ML-r²SCAN predicts that La2Y5Mg3In3Au9 (C2) has an elastic anisotropy index Aᵁ of 0.42.
ML-r²SCAN predicts that La4Mg3 (I4/mmm, No. 139) has an elastic anisotropy index Aᵁ of 2.05.
ML-r²SCAN predicts that Na2B2S7 (C2/c, No. 15) has an elastic anisotropy index Aᵁ of 2.51.
ML-r²SCAN predicts that Zr4GaC2S (F-43m, No. 216) has an elastic anisotropy index Aᵁ of 0.036.
ML-r²SCAN gives La2Mg2Zn3 (C2/m, No. 12) an elastic anisotropy index Aᵁ of 1.60.
ML-r²SCAN predicts that Y12S6Pd (Im-3, No. 204) has an elastic anisotropy index Aᵁ of 0.238.
ML-r²SCAN predicts that Sc4CoC2Bi (P-6m2) has an elastic anisotropy index Aᵁ of 0.172.
ML-r²SCAN gives La5Sn4Cu (P4/mmm, No. 123) an elastic anisotropy index Aᵁ of 1.17.